Estimates from a network trained on simulations (not simulated directly).

compound  theory  remark  valence-band offset (PrScO3 minus BaMg2P2) [eV]
PrScO3(101) (Pnma) deposited on BaMg2P2(0001) (P-3m1)  ML-r2SCAN+rVV10 with HSE06 band edges  4f levels left out  -2.6